Estimates for ideal, clean interfaces

Crystal; Functional; Remark; Work of separation W_sep [J m-2]
BaPbO₃ (121) covered by Pb (110); ML-r2SCAN+rVV10; this method failed a lab check: work of separation; 1.42